Properties predicted by machine learning for real and hypothetical materials

We ran ML-r2SCAN with HSE06 band edges on Ti2Cu3 on 4H-SiC(000-1) (remark: this method failed a lab check) and found that its electron injection barrier is 1.17 eV. When Zr3Si2 on Ga2AsP(001) is calculated with ML-r2SCAN with HSE06 band edges (remark: this method failed a lab check), the electron injection barrier is 0.95 eV. When the niobium monosulfide–diamond(001) interface is calculated with ML-r2SCAN with HSE06 band edges (remark: this method failed a lab check), the electron injection barrier is 3.87 eV. When the MgY–InGaP2(001) interface is calculated with ML-r2SCAN with HSE06 band edges (remark: this method failed a lab check), the electron injection barrier is 0.52 eV. We ran ML-r2SCAN with HSE06 band edges on the gadolinium–gallium nitride (0001) interface (remark: this method failed a lab check; 4f levels left out) and found that its electron injection barrier is 0.87 eV. We ran ML-r2SCAN with HSE06 band edges on the titanium hydride–indium arsenide (110) interface (remark: this method failed a lab check) and found that its electron injection barrier is -0.54 eV. When the VPd2–zinc selenide (001) interface is calculated with ML-r2SCAN with HSE06 band edges (remark: this method failed a lab check), the electron injection barrier is 1.22 eV. When the CaAg–H-terminated diamond(110) interface is calculated with ML-r2SCAN with HSE06 band edges (remark: this method failed a lab check), the electron injection barrier is 3.93 eV. When the ZrGa2–InGaAs2(110) interface is calculated with ML-r2SCAN with HSE06 band edges (remark: this method failed a lab check), the electron injection barrier is -0.19 eV. We ran ML-r2SCAN with HSE06 band edges on the yttrium monosulfide–gallium nitride (10-10) interface (remark: this method failed a lab check) and found that its electron injection barrier is 0.85 eV. When the vanadium digermanide–cadmium telluride (001) interface is calculated with ML-r2SCAN with HSE06 band edges (remark: this method failed a lab check), the electron injection barrier is 0.39 eV. We ran ML-r2SCAN with HSE06 band edges on the tungsten diboride–CdZnTe2(110) interface (remark: this method failed a lab check) and found that its electron injection barrier is 0.45 eV. We ran ML-r2SCAN with HSE06 band edges on the vanadium–H-terminated diamond(001) interface (remark: this method failed a lab check) and found that its electron injection barrier is 4.72 eV. When the Nb3Pt–SiGe(110) interface is calculated with ML-r2SCAN with HSE06 band edges (remark: this method failed a lab check), the electron injection barrier is 0.61 eV. When ZrOs on β-Ga2O3(001) is calculated with ML-r2SCAN with HSE06 band edges (remark: this method failed a lab check), the electron injection barrier is -0.11 eV. We ran ML-r2SCAN with HSE06 band edges on the VPt2–AlGaN2(000-1) interface (remark: this method failed a lab check) and found that its electron injection barrier is 1.97 eV. When the Sr5Ge3–3C-SiC(001) interface is calculated with ML-r2SCAN with HSE06 band edges (remark: this method failed a lab check), the electron injection barrier is 0.52 eV. When the lutetium diboride–germanium(111) interface is calculated with ML-r2SCAN with HSE06 band edges (remark: this method failed a lab check), the electron injection barrier is 0.45 eV. We ran ML-r2SCAN with HSE06 band edges on VNi3 on ZnTe(001) (remark: this method failed a lab check) and found that its electron injection barrier is 1.45 eV. When the ErAu2–zinc oxide (0001) interface is calculated with ML-r2SCAN with HSE06 band edges (remark: this method failed a lab check; 4f levels left out), the electron injection barrier is -0.75 eV. We ran ML-r2SCAN with HSE06 band edges on the lanthanum hexaboride–zinc sulfide (001) interface (remark: this method failed a lab check) and found that its electron injection barrier is 0.94 eV. When the YCu2–Cd2SeTe(110) interface is calculated with ML-r2SCAN with HSE06 band edges (remark: this method failed a lab check), the electron injection barrier is -0.32 eV. We ran ML-r2SCAN with HSE06 band edges on the Yb3Ge5–O-terminated diamond(110) interface (remark: this method failed a lab check) and found that its electron injection barrier is 3.53 eV. When the YAu–aluminum nitride (0001) interface is calculated with ML-r2SCAN with HSE06 band edges (remark: this method failed a lab check), the electron injection barrier is 2.71 eV.